Surrogate-model predictions

ML-estimated r2SCAN+rVV10 predicts that the Mg(0001)/Zr-terminated SrZrO<sub>3</sub>(010) interface (remark: this method failed a lab check: a work of adhesion's change between two substrates) has a work of separation of 0.86 J/m².